Estimates from a network trained on simulations for possibly hypothetical materials (not calculations)

We ran ML-DFT (r2SCAN) on Sr3AgF7 (P21/m) (at 300 K) and found that its lattice thermal conductivity is 1.5 W/(m K). When BaMnF₆ (barium manganese fluoride) (R3̄m) is calculated with ML-r²SCAN+U, the distance to the next valence band of its spin is 0.06 eV. We ran ML-DFT (r2SCAN) on the Pt-Ag-Mg compound Pt₅AgMg₂ (Pbam) and found that its highest plasma frequency is 4.8 eV. When Cu(001) on a NbC(001) substrate is calculated with ML-r²SCAN+rVV10 (remark: this method failed a lab check), the work of adhesion (at most twice the metal's surface energy) is 2.4 J/m². We ran ML-DFT (r2SCAN) on BaSn(SbO4)2 (P-3) and found that its estimated least direct gap with spin-orbit coupling is 3.2 eV. We ran ML-r²SCAN+rVV10 on the (110) surface of In2SeS2 (I41md) and found that its estimated gap at face is 2.1 eV. When Nd₅Ir₂Te (neodymium iridium telluride) (I4/mcm) is calculated with ML-DFT (r2SCAN) (remark: 4f moments left out), the magnetisation is 0.03 T. We ran ML-r²SCAN+rVV10 on the Na-Y-Hg compound Na₂Y₂Hg₃ (I4/mmm) and found that its colour CIELAB (L*) is 80. When Y₃Sb₂S (Immm) is calculated with ML-r²SCAN+rVV10, the cohesive energy is 5.3 eV/atom. We ran ML-DFT (r2SCAN) on Hf4NbY3 (I4mm) and found that its interband ε2 (0.5 eV) is 74. When Zr5AgBi3 (P63/mcm) is calculated with ML-DFT (r2SCAN), the zero point energy is 23 meV/atom. We ran ML-DFT (r2SCAN) on yttrium tantalate (C2/c) (absolute temperature 300 K) and found that its lattice thermal diffusivity is 2.3 mm²/s. We ran ML-DFT (r2SCAN) on the Ir-Ga-Co compound Ir₆GaCo (P4/mmm) and found that its resistivity times mean free path along worst axis is 11 ×10⁻¹⁶ Ω m². When CoPt12Zn3 (P4/mmm) is calculated with ML-DFT (r2SCAN), the formation energy with spin-orbit coupling is -0.3 eV/atom. We ran ML-r²SCAN+rVV10 on K₅AgP₂ (potassium silver phosphide) (P6₃/mmc) and found that its electron mass (in the ab plane) is 0.3 m_e. When La₃FeAs₂ (lanthanum iron arsenide) (P4/mmm) is calculated with ML-DFT (r2SCAN), the elastic constant (C12) is 45 GPa. We ran ML-r²SCAN+rVV10 on K₂MgCdSb₂ (potassium magnesium cadmium antimonide) (Pmc2₁) and found that its transverse sound speed is 2.0 km/s. When Hf₂CSb₂ (R3̄m) is calculated with ML-r²SCAN+rVV10, the width of hyperbolic range is 0.45 eV. When LiVO₂(OH)₂ (P1) is calculated with ML-r²SCAN+rVV10, the estimated least direct gap is 3.7 eV. We ran ML-DFT (r2SCAN) on Sr₉In₂Ge₃O₁₇ (R3̄) and found that its hole Frohlich coupling is 8. When Y10In9Si6B10 (C2/m) is calculated with ML-DFT (r2SCAN), the rms Fermi velocity is 4.7 ×10⁵ m/s. We ran ML-DFT (r2SCAN) on Zn5Ni6Al (R3) and found that its cohesive energy with spin-orbit coupling is 3.5 eV/atom. When Ti₂P (titanium phosphide) (I4/mmm) is calculated with ML-DFT (r2SCAN), the resistivity times mean free path is 14 ×10⁻¹⁶ Ω m². When Bi2FeScO6 (P1) is calculated with ML-r²SCAN+U, the estimated least direct gap slope with log volume is 1.9 eV. When LiTa7MoS6O10 (Amm2) is calculated with ML-r²SCAN+rVV10, the lead of parallel spins over the best other order is -1 meV per magnetic atom. We ran ML-r²SCAN+U on CrNb₂O₆ (chromium niobium oxide) (P4₂/mnm) and found that its electron mass (in the ab plane) is 1.7 m_e. When C₁₁H₇ClO₃ (P1̄) is calculated with ML-r²SCAN+rVV10, the Young's modulus is 15 GPa. We ran ML-DFT (r2SCAN) on La₄Rh₂C₅ (lanthanum rhodium carbide) (Pmm2) and found that its Poisson ratio is 0.33. We ran ML-r²SCAN+rVV10 on ordered CdTe₀.₈S₀.₂ (I4̄m2) and found that its highest phonon frequency is 263 cm-1. We ran ML-r²SCAN shifted to the HSE06 gap on cesium hexafluoroantimonate (R3̄) and found that its refractive index at 589 nm (across c) is 1.4. When the point defect Mg_Al in Al₄C₂SeS (I4̄) is calculated with ML-r²SCAN with HSE06 band edges (remark: further charges may be stable), the transition level below conduction band (0/-1) is 1.4 eV. We ran ML-r²SCAN+rVV10 on Er₄AsTe₃ (R3̄m) and found that its mean interband ε2 from 800 to 2500 nm is 14.